These calculated values have been blurred a little, so none is exact

Q: What does approximate HSE06 give for the Oᵢ-O_C associate in 4H-SiC in #186?
A: The binding energy of the complex (positive if bound) for (O_C–Oᵢ)⁰ formed from O_C⁰ + Oᵢ⁰ is 4.71 eV.

Task: estimate the approximate HSE06 result for the Hᵢ-Hᵢ associate in ferroelectric orthorhombic HfO₂.
Answer: (2+/0) level relative to the valence band maximum 3.84 eV

Task: estimate the approximate HSE06 result for the P_Si-Mg_Si associate in β-Si₃N₄ in #176.
Answer: binding energy of the complex (positive if bound) for (Mg_Si–P_Si)⁻ formed from Mg_Si²⁻ + P_Si⁺ 1.42 eV

Q: What does approximate HSE06 give for the Fe_Ga-C_N associate in GaN?
A: The binding energy of the complex (positive if bound) for EF at the CBM is -0.57 eV.

Task: estimate the approximate r²SCAN result for vacancy-assisted diffusion of substitutional S on O sites in MgO (+2 charge state).
Answer: migration barrier in all three dimensions 2.81 eV

Task: estimate the approximate HSE06 result for the V_Zn-Sn_Ga associate in InGaZnO₄ in #10 (an ordered alloy) (remark: the host may rearrange around v_Zn(0)).
Answer: binding energy of the complex (positive if bound) for neutral defects 1.73 eV

Q: What does approximate HSE06 give for the Hᵢ-Hᵢ associate in InP?
A: The binding energy of the complex (positive if bound) for EF at the CBM is 2.02 eV.

Task: estimate the approximate HSE06 result for the V_Zn-Si_Zn associate in ZnO.
Answer: binding energy of the complex (positive if bound) for (Si_Zn–V_Zn)²⁺ formed from Si_Zn²⁺ + V_Zn⁰ 1.16 eV